The following values are all machine-learning estimates of the named functional's results, rather than calculations or measurements. Some random noise has been added.

The entry for AlAs (F-43m) with a single Se atom replacing As sitting right next to Ag at an interstitial site records the ML-estimated HSE06 pairing energy (isolated neutral defects minus neutral pair, positive if bound) as -0.2 eV.
The ML-estimated HSE06 value of the complex binding energy (sum of the two neutral formation energies minus that of the neutral pair) for SnO2 containing a single Sn vacancy and the Ag-on-Sn substitution as nearest neighbours is 1.04 eV.
In ML-estimated HSE06, the complex binding energy (sum of the two neutral formation energies minus that of the neutral pair) associated with ZnSe (F-43m) containing Mn substituting for Zn and O on the Se sublattice as nearest neighbours is 0.65 eV.
For substitutional Ta on the In site in the first coordination shell of a single C interstitial in zinc-blende InP, the pair dissociation energy (energy needed to split the neutral pair into isolated neutral defects) expected from ML-estimated HSE06 is 2.6 eV.
At the ML-estimated HSE06 level, the binding energy (neutral pair relative to its separate neutral parts, positive if bound) for a pair of adjacent defects in AlN (P63mc) comprising interstitial S and the Co interstitial is 3.60 eV.
For one Se atom in place of a host As atom immediately neighbouring Nb substituting for B in BAs (remark: all defects neutral), the defect-pair binding energy at the ML-estimated HSE06 level of theory is about 0.8 eV.
